crystal & symmetry & case & theory & result \\
\hline
tetragonal PrPO$_4$ & I4$_1$/amd, tetragonal & - & ML-r2SCAN & isotope-pure κ$_{ph}$ at T = 300 K, averaged over directions (BTE, r2SCAN) 13 W m-1 K-1 \\
cubic Be$_4$Sb$_6$OK$_{12}$ & I$\bar{4}$3m, cubic & at a temperature of 300 K & ML-r2SCAN & monoisotopic lattice thermal conductivity 0.9 W m-1 K-1 \\
tetragonal ordered PdSe$_{0.2}$S$_{0.8}$ & P4$_2$/m, tetragonal & temperature: 300 & ML-r2SCAN & isotope-pure κ$_{ph}$ at T = 300 K, averaged over directions (BTE, r2SCAN) 20 W m-1 K-1 \\
monoclinic PrHo$_3$S$_6$ & P2$_1$/m, monoclinic & temperature: 300 & ML-r2SCAN+rVV10 & isotope-pure κ$_{ph}$ at T = 300 K, averaged over directions (BTE, r2SCAN) 4 W m-1 K-1 \\